{"compound": "Ca2ScAgAsBr5", "space_group": "P3m1", "method": "ML-r²SCAN+rVV10", "shear modulus G [GPa]": 9.9}
{"compound": "Nb2Pd6S3Se8Zr", "space_group": "No. 221", "method": "ML-r²SCAN", "shear modulus G [GPa]": 24.2}
{"compound": "Al2N4Sr3", "space_group": "No. 52", "method": "ML-r²SCAN+rVV10", "shear modulus G [GPa]": 51}
{"compound": "C28H36S2", "space_group": "P-1", "method": "ML-r²SCAN+rVV10", "shear modulus G [GPa]": 5.0}